crystal  symmetry  method  result
ordered Al$_{0.75}$In$_{0.25}$Sb$_{0.5}$As$_{0.5}$  I4/m  ML-r2SCAN+rVV10  hole mass 0.45 m_e
MgRhIrGe (magnesium rhodium iridium germanide)  F$\bar{4}$3m  ML-HSE06 hybrid DFT  estimated band gap 0.00 eV
Ca$_{2}$Mg$_{2}$SbNF$_{2}$  P$\bar{3}$m1  ML-r2SCAN meta-GGA  formation energy -2.12 eV/atom
R-3 CaPdF6(11-20) on I4/mmm Sr4As2O(101), fit 2  -  ML-r2SCAN+rVV10 with HSE06 band edges  valence offset (film less substrate) -3.31 eV